Properties predicted by machine learning for known or invented materials (not calculations).

ML-r²SCAN gives Y2Au3Li6 intermetallic in P-62m a shear modulus G of 13.0 GPa. ML-r²SCAN gives melt-quenched amorphous Si38C53H9 (density 2.535 g/cm³) (remark: a learned potential made the glass) a total dielectric constant (electronic + ionic) of 10.4. ML-r2SCAN+rVV10 with HSE06 band edges gives Fm-3m TiC(100) on P-1 Ca2V2O7(100) (remark: this method failed a lab check) a ΦBn of 0.75 eV. ML-r2SCAN+rVV10 predicts that D0a TaNi3(001) deposited on rock-salt magnesium oxide (100) (remark: this method failed a lab check) has a W_sep of 1.15 J/m2. ML-r²SCAN gives Ca2AlO3Cl in P4/nmm an average linear thermal expansion coefficient at room temperature of 14.8 ppm/K. ML-HSE06 on a learned potential's paths gives vacancy-mediated Mg self-diffusion in MgCd2SbAs in P21/c (ion charge: 3, path: the easiest) a migration barrier of 1.03 eV. ML-r2SCAN with hybrid band edges predicts that amorphous Si0.8La0.2O1.9 on Si (remark: a learned potential made the glass; this method failed a lab check) has a CBO (Si0.8La0.2O1.9 − Si) of 2.67 eV. ML-r2SCAN+rVV10 gives C8H13F2N3O3S in P21 a hole effective mass of 9.6 mₑ. ML-r²SCAN predicts that melt-quenched amorphous Si0.86Ca0.14O1.423N0.291 (remark: a learned potential made the glass) has a total dielectric constant (electronic + ionic) of 5.94. ML-GW (G0W0 from HSE06) gives lithium iridium sulfide (Li4IrS4) in Cmcm a predicted band gap Eg of 1.43 eV. ML-r2SCAN with HSE06's shift predicts that melt-quenched amorphous Si33Sb35Te32 (remark: a learned potential made the glass; this method failed a lab check) has a predicted E_Tauc of 0.56 eV. ML-r²SCAN gives a dilute Sn dopant in rhenium in P63/mmc a solution enthalpy referenced to the pure solute element of 1.31 eV. ML-r²SCAN gives Li6Sr2Mg intermetallic in C2/m a ρ(300 K) of 24.5 uOhm cm. ML-r²SCAN gives platinum niobium arsenide (Pt5NbAs) in P4/mmm an E_form of -0.43 eV per atom. ML-HSE predicts that the (2-1-13) surface of CdGeO3 in R-3 (from the bulk band edges) has an ionisation energy of 8.32 eV. an ML model of a dielectric-dependent hybrid with spin–orbit coupling gives the interface of SrZrxHf1−xO3 (x = 0.25) with SrxPb1−xHfO3 (x = 0.5), (001) orientation, at the in-plane lattice constant of PbZr0.75Sn0.25O3 (remark: this method failed a lab check) a VBO (SrZr0.25Hf0.75O3 − Sr0.5Pb0.5HfO3) of -1.18 eV. ML-r2SCAN+rVV10 gives Zn3GaAsS3 in Pmm2 an electron effective mass of 0.176 mₑ. ML-HSE predicts that beryllium aluminum titanium oxide (BeAl2TiO6) in Pnma has an E_form of -3.11 eV per atom. ML-r²SCAN gives the (110) surface plane of RaLaGe2BO8 in Pnma (from the bulk band edges) an ionisation energy of 6.82 eV. ML-r2SCAN with HSE06 band edges gives the S self-interstitial in AgCu2PS4 in Cm (remark: further charges may be stable) a (+1/0) donor level above the valence band of 0.52 eV. ML-r2SCAN on a learned potential's paths predicts that vacancy-mediated B self-diffusion in manganese monoboride in Pnma (path: the easiest) has a migration barrier of 1.08 eV. ML-HSE gives zinc cobalt manganese oxide (Zn3Co36MnO40) in P-1 a predicted band gap Eg of 2.83 eV. ML-r2SCAN+rVV10 gives the (010) surface of Y4GaTe3 in Cmmm a surface energy of 0.70 J/m2. ML-r²SCAN predicts that LaNpBiSbO8 in C2/c has a direction-averaged phonon thermal conductivity of the isotopically pure crystal at room temperature from the Boltzmann transport equation with r2SCAN of 2.27 W/m-K.